Estimated by a model fitted to DFT

When rhombohedral LaSb$_{5}$O$_{12}$ (10$\bar{1}$4) covered by monoclinic HfS$_{3}$ (001) is calculated with ML-predicted r2SCAN+rVV10, the work of separation is 0.2 J/m². We ran ML-predicted r2SCAN+rVV10 on hexagonal SrAg$_{5}$ (0001) covered by cubic PrB$_{6}$ (111) and found that its work of separation is 1.7 J/m². We ran ML-predicted r2SCAN+rVV10 on aragonite-type LaBO$_{3}$ (011) covered by orthorhombic FeAl$_{3}$Si$_{2}$ (100) (remark: this method failed a lab check: work of separation) and found that its work of separation is 1.1 J/m². When the C49-type HfSi$_{2}$ (101)–Sn (100) interface is calculated with ML-predicted r2SCAN+rVV10 (remark: this method has passed no lab check, and failed one on pairs that react), the work of separation is 1.5 J/m². We ran ML-predicted r2SCAN+rVV10 on α-MoGe$_{2}$ (100) covered by hexagonal YGa$_{2}$ (11$\bar{2}$0) and found that its work of separation is 2.5 J/m². We ran ML-predicted r2SCAN+rVV10 on the molybdenum disilicide-type MoSi$_{2}$ (101)–Pb (111) interface (remark: this method has passed no lab check, and failed one on pairs that react) and found that its work of separation is 1.5 J/m². When Cmcm TiSi2(010) on P4132 Nb3Al2C(100) is calculated with ML-predicted r2SCAN+rVV10, the work of separation is 3.7 J/m². We ran ML-predicted r2SCAN+rVV10 on Pm-3m YZn(100) on Pnma TiSi(210) and found that its work of separation is 2.6 J/m². When scheelite-type HfGeO$_{4}$ (112) covered by tetragonal Pr$_{2}$O$_{2}$Te (101) is calculated with ML-predicted r2SCAN+rVV10, the work of separation is 1.2 J/m². We ran ML-predicted r2SCAN+rVV10 on tetragonal WSi$_{2}$ (101) covered by bcc V (111) and found that its work of separation is 5 J/m². When Fm-3m LaH2(111) on P-421m BaTe3(100) is calculated with ML-predicted r2SCAN+rVV10 (remark: this method failed a lab check: work of separation), the work of separation is 2 J/m². We ran ML-predicted r2SCAN+rVV10 on trigonal BaMg$_{2}$P$_{2}$ (0001) covered by tetragonal WSi$_{2}$ (110) (remark: this method failed a lab check: work of separation) and found that its work of separation is 1.8 J/m².